# Values estimated by a neural network (not simulated directly)

orthorhombic cobalt manganese platinum oxide (CoMnPt2O6) (Cmmm) by ML-r2SCAN+U -> vibrational free energy (1000 K) -194 meV/atom
tetragonal neodymium copper silicide (NdCuSi3) (I4mm) by ML-DFT-r2SCAN -> vibrational free energy (1000 K) -338 meV/atom
tetragonal Rb2KSiF7 (P4/mbm) by ML-DFT-r2SCAN -> vibrational free energy (1000 K) -322 meV/atom
monoclinic KPrSe2O8 (P21/c) by ML-DFT-r2SCAN -> vibrational free energy (1000 K) -248 meV/atom
tetragonal intermetallic Hf5AlSn3 (I4mm) by ML-DFT-r2SCAN -> vibrational free energy (1000 K) -441 meV/atom
ZnBiAsS2 (Pnma) by ML-r2SCAN+rVV10 -> vibrational free energy (1000 K) -420 meV/atom
monoclinic GaTlSc2GeSe6 (P21) by ML-r2SCAN+rVV10 -> vibrational free energy (1000 K) -457 meV/atom
rhombohedral magnesium aluminum chromium sulfide (Mg2AlCr3S8) (R-3m) by ML-r2SCAN+rVV10 -> vibrational free energy (1000 K) -270 meV/atom
BaLa4Cu4CrO13 (P4/m) by ML-r2SCAN+U -> vibrational free energy (1000 K) -277 meV/atom
rhombohedral Li5O7F (R3m) by ML-r2SCAN+U -> vibrational free energy (1000 K) -207 meV/atom
triclinic sodium tantalum nitride (Na8Ta10N19) (P-1) by ML-DFT-r2SCAN -> vibrational free energy (1000 K) -234 meV/atom
Na2Cu2ZrS4 (C2/m) by ML-DFT-r2SCAN -> vibrational free energy (1000 K) -381 meV/atom
rhombohedral potassium praseodymium sulfide (KPrS2) (R-3m) by ML-r2SCAN+rVV10 -> vibrational free energy (1000 K) -399 meV/atom
NaTeO4 (P21/c) by ML-DFT-r2SCAN -> vibrational free energy (1000 K) -214 meV/atom
orthorhombic intermetallic VPd2 (Immm) by ML-DFT-r2SCAN -> vibrational free energy (1000 K) -386 meV/atom
V3Se2 (Aem2) by ML-DFT-r2SCAN -> vibrational free energy (1000 K) -334 meV/atom